ML-r2SCAN gives SiLaON glass (33.9 at.% Si, 3 at.% La, 44.8 at.% O and 18.3 at.% N) (remark: a learned potential made the glass) a zero-frequency dielectric constant of 6.65.

ML-r2SCAN gives IGTO glass (Sn:In:Ga = 45:41:14) (remark: a learned potential made the glass) a zero-frequency dielectric constant of 15.0.

ML-r2SCAN gives tantalum titanium hafnium oxide glass (Ta0.41Ti0.41Hf0.18O2.205) (remark: a learned potential made the glass) a zero-frequency dielectric constant of 22.2.

ML-r2SCAN gives Nb-Se-As glass (27 at.% Se and 20 at.% As, balance Nb) (remark: a learned potential made the glass) a zero-frequency dielectric constant of 18.6.

ML-r2SCAN predicts that silicon aluminum yttrium oxide glass (Si0.43Al0.35Y0.22O1.715) (remark: a learned potential made the glass) has a zero-frequency dielectric constant of 8.1.

ML-r2SCAN gives melt-quenched amorphous Si-Sr-O (cation ratio Si:Sr = 58:42) (remark: a learned potential made the glass) a zero-frequency dielectric constant of 8.3.

ML-r2SCAN gives amorphous Sn4Se63Te33 (remark: a learned potential made the glass) a zero-frequency dielectric constant of 18.9.

ML-r2SCAN predicts that S-Se-As-Sn glass (35 at.% Se, 14 at.% As and 10 at.% Sn, balance S) (remark: a learned potential made the glass) has a zero-frequency dielectric constant of 9.0.

ML-r2SCAN gives S-Ge-Te glass (30 at.% Ge and 28 at.% Te, balance S) (remark: a learned potential made the glass) a zero-frequency dielectric constant of 11.1.

ML-r2SCAN predicts that B-H-Al glass (15 at.% H and 8 at.% Al, balance B, 1.802 g/cm3) (remark: a learned potential made the glass) has a zero-frequency dielectric constant of 11.5.

ML-r2SCAN predicts that amorphous Se35Ga24Zn23Sn18 oxide (remark: a learned potential made the glass) has a zero-frequency dielectric constant of 11.0.

ML-r2SCAN predicts that S-Ge-Sb glass (20 at.% Ge and 3 at.% Sb, balance S) (remark: a learned potential made the glass) has a zero-frequency dielectric constant of 5.97.